These calculated values have been blurred a little, so none is exact

Formula; Symmetry; System; Method; Remark; Result
HfZrO4; #7; Y atom occupying a Hf lattice site adjacent to a H interstitial (Y_{Hf}–H_{i}), chemically ordered alloy; approximate HSE06; -; transition level above valence band (+1/0) 0.57 eV
monoclinic HfO2; P21/c; interstitial H next to interstitial N; approximate HSE06; "H_i–N_i can rearrange into a lower defect; N_i can rearrange into a lower defect"; binding energy (positive if they attract) (H_i(+1) + N_i(+1) → H_i–N_i(+2)) -0.29 eV
4H-SiC; #186; Be atom occupying a Si lattice site adjacent to a Ga atom occupying a Si lattice site (Be_{Si}–Ga_{Si}); approximate HSE06; -; binding energy (positive if they attract) (Be_Si(0) + Ga_Si(0) → Be_Si–Ga_Si(0)) 0.24 eV
alpha-Al2O3; -; C atom occupying an O lattice site adjacent to a H interstitial (C_{O}–H_{i}); approximate HSE06; -; binding energy (positive if they attract) (C_O(+2) + H_i(+1) → C_O–H_i(+3)) 0.1 eV